Values estimated by a neural network for possibly hypothetical materials (not calculations)

Task: estimate the ML-r²SCAN+rVV10 result for the quartz-structured SiO2 (0001)–Pt (001) interface (remark: this method failed a lab check).
Answer: work of separation 0.38 J/m²

Q: What does ML-r²SCAN+rVV10 give for the TiC (001)–Ru (0001) interface (remark: this method failed a lab check)?
A: The work of separation is 3.80 J/m².

Q: What does ML-r²SCAN+rVV10 give for TiN(001) on Mo-ended MoC(0001) (tungsten carbide structure) (remark: this method failed a lab check)?
A: The work of separation is 2.71 J/m².

Q: What does ML-r²SCAN+rVV10 give for RuAl(110) on Si3N4(0001) (α-silicon nitride structure) (remark: this method failed a lab check)?
A: The work of separation is 2.42 J/m².

Task: estimate the ML-r²SCAN+rVV10 result for the Pt2Si (101)–Cd (0001) interface (remark: this method failed a lab check).
Answer: work of separation 1.87 J/m²

Q: What does ML-r²SCAN+rVV10 give for the Pd2Si (0001)–Ta (110) interface (remark: this method failed a lab check)?
A: The work of separation is 3.89 J/m².

Q: What does ML-r²SCAN+rVV10 give for Sb(0001) on YSi(010) (CrB structure) (remark: this method failed a lab check)?
A: The work of separation is 1.24 J/m².

Q: What does ML-r²SCAN+rVV10 give for the HfC (001)–Sb (0001) interface (remark: this method failed a lab check)?
A: The work of separation is 0.70 J/m².

Task: estimate the ML-r²SCAN+rVV10 result for Sr(111) on MoSi2(001) (molybdenum disilicide structure) (remark: this method failed a lab check).
Answer: work of separation 2.18 J/m²

Task: estimate the ML-r²SCAN+rVV10 result for the TiN (001)–AgMg (110) interface (remark: this method failed a lab check).
Answer: work of separation 1.31 J/m²

Q: What does ML-r²SCAN+rVV10 give for the Ta2C (0001)–Ru (0001) interface (remark: this method failed a lab check)?
A: The work of separation is 6.15 J/m².

Task: estimate the ML-r²SCAN+rVV10 result for Zn(0001) on Pt2Si(112) (ThH2 structure) (remark: this method failed a lab check).
Answer: work of separation 2.08 J/m²

Task: estimate the ML-r²SCAN+rVV10 result for the CaMoO4 (112)–Ir (001) interface (remark: this method failed a lab check).
Answer: work of separation 1.02 J/m²

Q: What does ML-r²SCAN+rVV10 give for the SrMoO4 (001)–Na (110) interface (remark: this method failed a lab check)?
A: The work of separation is 0.53 J/m².

Q: What does ML-r²SCAN+rVV10 give for Os(0001) on Ga2O3(0001) (corundum structure) (remark: this method failed a lab check)?
A: The work of separation is 1.38 J/m².

Q: What does ML-r²SCAN+rVV10 give for the Ni2Si (100)–Pd (111) interface (remark: this method failed a lab check)?
A: The work of separation is 3.74 J/m².

Q: What does ML-r²SCAN+rVV10 give for the TeO2 (101)–Mo (110) interface (remark: this method failed a lab check)?
A: The work of separation is 2.87 J/m².

Q: What does ML-r²SCAN+rVV10 give for the Ta3N5 (011)–Mg (0001) interface (remark: this method failed a lab check)?
A: The work of separation is 1.28 J/m².

Q: What does ML-r²SCAN+rVV10 give for the V2O5 (001)–TiN (001) interface (remark: this method failed a lab check)?
A: The work of separation is 1.70 J/m².

Task: estimate the ML-r²SCAN+rVV10 result for K(110) on B-ended AlB2(0001) (aluminium diboride structure) (remark: this method failed a lab check).
Answer: work of separation 1.56 J/m²

Task: estimate the ML-r²SCAN+rVV10 result for the Mo-terminated MoC (0001)–Ag (111) interface (remark: this method failed a lab check).
Answer: work of separation 2.97 J/m²

Task: estimate the ML-r²SCAN+rVV10 result for the Ta2B (101)–Pt3Sn (111) interface (remark: this method failed a lab check).
Answer: work of separation 4.45 J/m²

Task: estimate the ML-r²SCAN+rVV10 result for the Al-terminated AlB2 (10−14)–Rh (001) interface (remark: this method failed a lab check).
Answer: work of separation 4.59 J/m²

Task: estimate the ML-r²SCAN+rVV10 result for the SnO (001)–Cu (111) interface (remark: this method failed a lab check).
Answer: work of separation 1.26 J/m²